{"compound": "non-crystalline Ta0.87Ti0.08Al0.05O2.41", "method": "ML-r2SCAN with HSE06's shift", "remark": "a learned potential made the glass; this method failed a lab check", "estimated Tauc-plot optical bandgap [eV]": 4.58}
{"compound": "yttrium antimonide (YSb)", "space_group": "Fm-3m", "method": "ML-PBEsol + SOC", "ρ(300 K) [uOhm cm]": 21.4}
{"compound": "Sc8Al4Cu5Ir intermetallic", "space_group": "Imm2", "method": "ML-r²SCAN", "bulk modulus K [GPa]": 99}
{"compound": "non-crystalline Zr0.47Nb0.45In0.08O2.185", "method": "ML-r²SCAN", "remark": "a learned potential made the glass", "ε_s": 22.6}
{"compound": "amorphous Zn70Hf27Sn3 oxide", "method": "ML-r2SCAN+rVV10", "remark": "a learned potential made the glass", "Young's modulus (Y) [GPa]": 106}
{"compound": "interface between Cr(110) and LiGaO2(010) (β-NaFeO2 type)", "method": "ML-r2SCAN+rVV10 with HSE06 band edges", "Schottky barrier height for electrons [eV]": 0.96}
{"compound": "Cd2GeAs4(001) on Ge(111)", "method": "ML-r2SCAN+rVV10 with HSE06 band edges", "valence band lineup (film measured from the substrate) [eV]": -0.34}
{"compound": "non-crystalline Ge0.25Te0.34Se0.41", "method": "ML-r²SCAN", "remark": "a learned potential made the glass", "ε_s": 13.5}
{"compound": "amorphous Ti55Pt34La11 oxide", "method": "ML-r²SCAN", "remark": "a learned potential made the glass", "ε_s": 24.1}
{"compound": "Ge2SiP3", "space_group": "C2/m", "system": "V_{P} defect", "method": "ML-r2SCAN+rVV10 with HSE06 band edges", "remark": "further charges may be stable", "(−/0) charge transition level above the VBM [eV]": 0.43}
{"compound": "Sb2Si3S6", "space_group": "P-1", "method": "ML-r²SCAN", "electronic dielectric permittivity ε_el (r2SCAN meta-GGA)": 6.09}
{"compound": "palladium germanide (PdGe2)", "space_group": "I4/mcm", "method": "ML-r²SCAN", "bulk modulus K [GPa]": 116}